Rough figures, taken from calculations and perturbed at random.

The approximate r2SCAN meta-GGA functional places the E_f^vac for vacancy-mediated Ti diffusion on the Rh sublattice in fcc rhodium (#225) at 1.0 eV.
Turning to vacancy-mediated In diffusion on the Ir sublattice in fcc iridium (#225), the approximate r2SCAN meta-GGA E_f^vac amounts to about 1.44 eV.
With the approximate r2SCAN meta-GGA functional, the E_f^vac for vacancy-mediated Ta diffusion on the Nb sublattice in bcc niobium (#229) works out to about 3.38 eV.
With exchange and correlation described by approximate r2SCAN meta-GGA, the E_f^vac for Cu migration by the vacancy mechanism in Ir (Fm-3m, fcc, on Ir's site, paired with a vacancy of Ir) is about 1.33 eV.
In this work, the E_f^vac for vacancy-mediated vanadium diffusion on the Al sublattice in fcc aluminum (#225) at the approximate r2SCAN meta-GGA level is 1.05 eV.
With exchange and correlation described by approximate r2SCAN meta-GGA, the E_f^vac for vacancy-mediated In diffusion on the Al sublattice in fcc aluminum (#225) is about 0.9 eV.
In approximate r2SCAN meta-GGA, the E_f^vac associated with vacancy-mediated Al diffusion on the Mo sublattice in bcc molybdenum (#229) is about 2.87 eV.
